Predictions of a model fitted to DFT for materials that may not exist

- SrGeSe₂ in P2₁/c: ML-r2SCAN and r2SCAN+rVV10 static k value 14
- ordered TeS₂In₀.₅Al₀.₅ in I4̄: ML-r2SCANh static k value 16
- GeSi₃O in P3: ML-r2SCAN static k value 11
- K₂LiScF₆ in Fm3̄m: ML-r2SCAN static k value 9
- F₂SbP in P4̄: ML-r2SCAN and r2SCAN+rVV10 static k value 10
- Mg7Zn7Cu2O16 in P3m1: ML-r2SCAN+rVV10 static k value 13
- MgGaZrN₃ in R3m: ML-r2SCAN static k value 22
- Mg₃VO₄ in P2/c: ML-r2SCAN static k value 10
- K₄In₂As₉ in Fmmm: ML-r2SCAN and r2SCAN+rVV10 static k value 10
- AlB₃O₆ in C2: ML-r2SCAN static k value 4.3
- C₈H₁₈N₁₂ in P1̄: ML-r2SCAN static k value 4.1
- Ca₄GaBN₄Cl₂ in Pca2₁: ML-r2SCAN static k value 11